- monoclinic Li<sub>7</sub>SmAgP<sub>5</sub>S<sub>18</sub> (P2): ML-r²SCAN shifted to the HSE06 gap E<sub>onset</sub> (direct absorption, α = 10/μm) 4.12 eV